Approximate values from a learned model for real and hypothetical materials (not calculations).

With ML-HSE06+D3, we obtain for Be2SSe (space group I-42d) an estimated band gap of 3.69 eV.